ML-r²SCAN+U gives Na2MgMnO4 in P2/m a Young's modulus of 209 GPa.
ML-r2SCAN predicts that YTiGa4 in F-43m has a reflectance (dip in reflectance) of 51.6 %.
ML-r²SCAN+rVV10 gives PaHTeS in R3m an electron mass (in the ab plane) of 8.0 m_e.
ML-r²SCAN+rVV10 gives C$_3$Sb$_5$As in R$\bar{3}$m a resistivity times mean free path of 61.3 ×10⁻¹⁶ Ω m².
ML-r²SCAN+rVV10 predicts that orthorhombic BaSr3CeSe6 in No. 59 has an electron density of states mass of 29 m_e.
ML-r²SCAN+rVV10 predicts that the rubidium sodium calcium chloride Rb$_2$NaCaCl$_5$ in Cmcm has a formation energy with spin-orbit coupling of -2.42 eV/atom.
ML-r2SCAN predicts that non-crystalline Zr$_{65}$B$_{23}$Nb$_7$Ge$_5$ (remark: a learned potential made the glass) has a mean coordination of 11.6.
ML-r2SCAN predicts that the silver bismuth sulfide Ag$_3$BiS$_3$ in R3c has a hole polaron mass of 0.53 m_e.
ML-r²SCAN+U+rVV10 gives the francium cobalt fluoride FrCoF$_4$ in I4/mcm a lead of parallel spins over the best other order of -76 meV per magnetic atom.
ML-r2SCAN predicts that KSbBrF$_3$ in P$\bar{1}$ has a distance to the next conduction band of 0.26 eV.
ML-r2SCAN gives Sr2Si in Fm-3m a cohesive energy of 3.19 eV/atom.
ML-r2SCAN predicts that LaHf$_2$Sc$_2$TaN$_6$ in P2/m has an interband ε2 (5 eV) of 5.55.
ML-r2SCAN gives V6CrCo in C2/m a resistivity times mean free path of 10.0 ×10⁻¹⁶ Ω m².
ML-r2SCAN predicts that La$_5$Cu$_3$AgPt$_4$ intermetallic in P3m1 has an interband ε2 (1.5 eV) of 22.0.
ML-r2SCAN predicts that ScCuZn intermetallic in P$\bar{6}$2m has a lowest plasma frequency of 3.72 eV.
ML-r2SCAN gives AcLaNb$_3$AsO$_{12}$ in P$\bar{3}$1c a mean phonon frequency of 337 cm-1.
ML-r2SCAN gives Ru$_2$CoMn$_3$ intermetallic in Cmmm an interband ε2 (1 eV) of 39.2.
ML-r2SCAN gives Ti$_3$ZnIn intermetallic in C2/m a wavelength (dip in reflectance) of 471 nm.
ML-r²SCAN+rVV10 predicts that SrCdS2 in R-3m has a vibrational free energy (50 K) of 27.5 meV/atom.
ML-r2SCAN gives Sc3Au2PtSr3 in P-62m a reflectance (550 nm) of 52.2 %.
ML-r2SCAN gives the lutetium nickel arsenide LuNi$_2$As$_4$ in Pmma a cohesive energy of 4.19 eV/atom.
ML-r2SCAN gives Co$_2$HfNi intermetallic in Fm$\bar{3}$m an interband ε2 (2 eV) of 24.3.
ML-HSE06+SOC predicts that the InGaAs (In content 31.25%)/InAsSb (Sb content 12.5%) interface, coherently strained to (001)-oriented InP has an estimated second layer's gap of 0.163 eV.
ML-r²SCAN+U predicts that V$_8$Cr$_{10}$Sb$_8$O$_{43}$ in P$\bar{1}$ has a refractive index at 589 nm of 2.53.
ML-r2SCAN gives the radium actinium oxide RaAc$_2$O$_4$ in I$\bar{4}$2d a net magnetic moment of 0.000 μB/atom.
ML-r2SCAN gives La$_2$PdMn$_3$ intermetallic in R$\bar{3}$m an elastic constant (C44) of 26.4 GPa.
ML-r²SCAN+rVV10 with HSE06 band edges predicts that LuNiSb (110) [F$\bar{4}$3m] contacted by TiTe$_2$ (0001) [P$\bar{3}$m1] (remark: this method failed a lab check) has a hole barrier of 0.01 eV.
ML-r2SCAN predicts that Sr3CaGe2 in Cmm2 (at 300 K) has a median free path (heat carriers) of 14.8 nm.
ML-HSE06 gives Ra$_3$Cu$_2$Fe(CO$_3$)$_6$ in P$\bar{1}$ a reflectance below the gap of 0.070.
ML-r2SCAN gives the nickel europium manganese nitride Ni$_5$EuMn$_2$N$_6$ in Pm a size of the spin polarisation at Fermi level of 20.9 %.
ML-r2SCAN gives Cr2GeSe4 in C2/m a distance to the next valence band of its spin of 0.335 eV.
ML-r2SCAN gives RbCaPO$_4$ in P2$_1$/m a distance to the next conduction band of 1.34 eV.